Values estimated by a neural network for known or invented materials (not first-principles results).

Fm-3m CdO(100) on Pmn21 Ag3PS4(100) by ML-r2SCAN+rVV10 (remark: this method failed a lab check) -> interfacial work of separation 0.6 J m-2